Please note that all values here are machine-learned estimates of the indicated method's results, not actual calculations or measurements. Some random noise has been added.

ML-estimated hybrid DFT (HSE06) predicts the attachment energy (one extra neutral interstitial joining a neutral cluster, positive if bound) for the vacancy-centred P2V cluster in Ge with aluminum at an interstitial site attached to be 5.3 eV.
What does ML-estimated r²SCAN+rVV10 give for the relaxed work of separation (cost per unit area of detaching the film, with the impurity on the more favourable face) of an interface holding 7.2 atoms/nm² of titanium between CuPd(110) and WO$_3$(010) (remark: this method failed a lab check: a work of adhesion's change between two substrates)? 2.9 J/m².
With exchange and correlation described by ML-estimated r²SCAN+rVV10, the relaxed separation work (lower of the values for leaving the impurity on the film or on the substrate) for the Pt(111)/baddeleyite-structured HfO$_2$($\bar{1}$11) boundary decorated with 4.6e14 atoms/cm² of zirconium (remark: this method failed a lab check: a work of adhesion's change between two substrates) is about 2.11 J/m².
ML-estimated hybrid DFT (HSE06) | the vacancy-dopant cluster N3V in diamond-cubic Ge (Fd-3m) with the lithium interstitial attached | attachment energy (one extra neutral interstitial joining a neutral cluster, positive if bound) | about 2.14 eV
The ML-estimated DFT (r2SCAN) prediction for the energy of segregation (dopant at the optimal interface site minus dopant in the semiconductor) of the Al$_{0.7}$Ca$_{0.3}$O$_{1.35}$/SiGe$_3$(001) heterointerface hosting phosphorus substituting for Si (remark: an idealized interface; a learned potential made the glass) is about -1.0 eV.
For the Co-O pair (Co_Si–O_i) in 4H-CSi, the binding energy of the complex for neutral pair from neutral constituents (energy cost of separating the pair) at the ML-estimated hybrid DFT (HSE06) level of theory is 1.4 eV.
At the ML-estimated hybrid DFT (HSE06) level, the binding energy (positive if they attract) (between neutral defects) for the Ta_Si-Zn_Si associate in Si is 1.5 eV.
ML-estimated hybrid DFT (HSE06) predicts the pair binding strength (energy by which the neutral pair lies below its separate neutral constituents) for one bismuth atom in place of a host Se atom next to an extra platinum atom on the monolayer in monolayer MoSe$_2$ to be 1.6 eV.
For the dopant-decorated vacancy MgTeV in silicon-I, the total complex binding energy (summed formation energies of the neutral constituents minus that of the neutral cluster) expected from ML-estimated hybrid DFT (HSE06) is 5.3 eV.
The solute segregation energy (energy with the dopant at its preferred interface site less that with it in the semiconductor) obtained with ML-estimated DFT (r2SCAN) for the Hf$_5$Ga$_3$ (relaxed from COD 1523286)/Si(100) interface with a single lithium interstitial (remark: an idealized interface) is -1.1 eV.
Here the total binding energy (fully separated minus clustered, neutral charge states throughout) for the dopant-decorated vacancy SnSeV in diamond cubic Si (Fd-3m) is given by ML-estimated hybrid DFT (HSE06) as 3.88 eV.
Question: For W(110) on HfC(001) with hydrogen at 0.42 monolayer coverage trapped beneath the film (remark: this method has passed no lab check, and failed one on pairs that react), what is the relaxed work of separation in ML-estimated r²SCAN+rVV10? Answer: 2.5 J/m².
Question: For an iron dopant on a silicon site paired with scandium at an interstitial site in zinc-blende Si₀.₅Ge₀.₅ (long-range-ordered alloy), what is the complex binding energy (neutral defects, positive means attraction) in ML-estimated hybrid DFT (HSE06)? Answer: 1.8 eV.
